Estimated by a model fitted to DFT

{"formula": "cubic Fe(110)/perovskite LaLuO₃(100) stack", "xc": "ML-predicted r2SCAN+rVV10", "remark": "this method failed a lab check: work of separation", "work of separation W_sep [J/m2]": 1.74}
{"formula": "orthorhombic Ti₉Se₂(010)/L12 Ni₃Si(110) stack", "xc": "ML-predicted r2SCAN+rVV10", "work of separation W_sep [J/m2]": 3.57}
{"formula": "cubic HfO₂(111)/orthorhombic CaSO₄(001) stack", "xc": "ML-predicted r2SCAN+rVV10", "work of separation W_sep [J/m2]": 0.78}
{"formula": "cubic TaIr₃(100)/pyrite-type PdAs₂(100) stack", "xc": "ML-predicted r2SCAN+rVV10", "work of separation W_sep [J/m2]": 3.33}